La2ZrS5 (Pnma), at 300 kelvin
functional: ML-r2SCAN meta-GGA
median lifetime (heat carriers): 10.2 ps

Ca14B12MoWO36 (R-3), at 300 K
functional: ML-r2SCAN meta-GGA
median lifetime (heat carriers): 4.5 ps

Cs2PdF4 (P21/c), at 300 kelvin
functional: ML-r2SCAN meta-GGA
median lifetime (heat carriers): 5.6 ps

ZrW2O8 (C2/m), at 300 kelvin
functional: ML-r2SCAN+rVV10
median lifetime (heat carriers): 6.4 ps

Mg2Pt3CrS8 (R-3m), at 300 K
functional: ML-r2SCAN meta-GGA
median lifetime (heat carriers): 51 ps

Bi3ScS6 (R-3), at 300 kelvin
functional: ML-r2SCAN+rVV10
median lifetime (heat carriers): 18.5 ps

Pb2BiAuTe2O3 (Cm), at 300 kelvin
functional: ML-r2SCAN+rVV10
median lifetime (heat carriers): 5.1 ps

BaRaMgN2 (P2/c), at 300 K
functional: ML-r2SCAN meta-GGA
median lifetime (heat carriers): 6.9 ps

Ba4PtO6 (R-3c), at 300 kelvin
functional: ML-r2SCAN meta-GGA
median lifetime (heat carriers): 9.7 ps

Sc3GaO6 (P2221), at 300 K
functional: ML-r2SCAN meta-GGA
median lifetime (heat carriers): 10.8 ps

YTePS3 (R-3c), at 300 kelvin
functional: ML-r2SCAN+rVV10
median lifetime (heat carriers): 12.4 ps

Mg2CaAl2P4 (C2/m), at 300 kelvin
functional: ML-r2SCAN+rVV10
median lifetime (heat carriers): 5.5 ps

Y3In3ZrO8 (R-3m), at 300 kelvin
functional: ML-r2SCAN+rVV10
median lifetime (heat carriers): 3.41 ps

Sr3O2(SO4) (P42nm), at 300 kelvin
functional: ML-r2SCAN meta-GGA
median lifetime (heat carriers): 2.71 ps

AgSnAsS (R3m), at 300 kelvin
functional: ML-r2SCAN meta-GGA
median lifetime (heat carriers): 10.3 ps

RbSbH10C9O6 (Cm), at 300 kelvin
functional: ML-r2SCAN meta-GGA
median lifetime (heat carriers): 3.20 ps

Mg14Mn3Cd3S15O5 (C222), at 300 K
functional: ML-r2SCAN+rVV10
median lifetime (heat carriers): 21.1 ps

SnMn2O6 (C2/m), at 300 kelvin
functional: ML-r2SCAN+U
median lifetime (heat carriers): 19.3 ps

YNbO4 (Cmc21), at 300 kelvin
functional: ML-r2SCAN meta-GGA
median lifetime (heat carriers): 2.49 ps

Ti15GeO32 (P-4m2), at 300 kelvin
functional: ML-r2SCAN meta-GGA
median lifetime (heat carriers): 3.19 ps

SrMo2O4 (Pmmn), at 300 K
functional: ML-r2SCAN+U
median lifetime (heat carriers): 12.4 ps

Mn2ScCr3S8 (R-3m), at 300 kelvin
functional: ML-r2SCAN meta-GGA
median lifetime (heat carriers): 36.9 ps

K2Sr2VMoPb2O16 (R-3), at 300 kelvin
functional: ML-r2SCAN+U
median lifetime (heat carriers): 4.9 ps

LiHCrO3 (P212121), at 300 kelvin
functional: ML-r2SCAN meta-GGA
median lifetime (heat carriers): 7.1 ps